Learned estimates of DFT results for materials that may not exist:

CaK<sub>2</sub>Br<sub>3</sub>Cl (space group Immm)
functional: ML-r2SCAN+rVV10
hole effective mass: 2.94 m0

C<sub>14</sub>H<sub>14</sub>Cl<sub>2</sub>N<sub>4</sub>Hg (space group P2/c)
functional: ML-r2SCAN+rVV10
hole effective mass: 4.6 m0

Mn<sub>2</sub>Cd<sub>4</sub>O<sub>7</sub> (space group Cmce)
functional: ML-r2SCAN+U
hole effective mass: 2.37 m0

LiUO<sub>6</sub>As (space group P-1)
functional: ML-r2SCAN
hole effective mass: 7.5 m0

LiKRb<sub>2</sub>Cl<sub>4</sub> (space group Cmcm)
functional: ML-r2SCAN+rVV10
hole effective mass: 5.4 m0

Co<sub>2</sub>RaSe<sub>3</sub> (space group Pm)
functional: ML-r2SCAN+rVV10
hole effective mass: 2.10 m0

YInRh2O6 (space group R3c)
functional: ML-r2SCAN
hole effective mass: 3.13 m0

Mo<sub>2</sub>SrO<sub>7</sub> (space group C2/c)
functional: ML-r2SCAN+U
hole effective mass: 10.8 m0

LaWBO6 (space group P21)
functional: ML-r2SCAN
hole effective mass: 4.3 m0

KCuUS3 (space group Cmcm)
functional: ML-r2SCAN
hole effective mass: 6.4 m0

WLi<sub>2</sub>O<sub>3</sub> (space group I2<sub>1</sub>2<sub>1</sub>2<sub>1</sub>)
functional: ML-r2SCAN+rVV10
hole effective mass: 2.47 m0

ZrBa<sub>2</sub>O<sub>4</sub> (space group Pnma)
functional: ML-r2SCAN
hole effective mass: 4.6 m0

CsMnCl<sub>3</sub>·2H<sub>2</sub>O (space group Pcca)
functional: ML-r2SCAN+U
hole effective mass: 11.9 m0

Na4MgCl6 (space group R-3c)
functional: ML-r2SCAN, averaged at 300 K, over all directions
direction-averaged hole mass: 4.7 m0

HgBa<sub>3</sub>Sb<sub>4</sub>Se<sub>10</sub> (space group Pccm)
functional: ML-r2SCAN+rVV10
hole effective mass: 1.23 m0

YTlBr<sub>6</sub> (space group R-3)
functional: ML-r2SCAN+rVV10
hole effective mass: 2.31 m0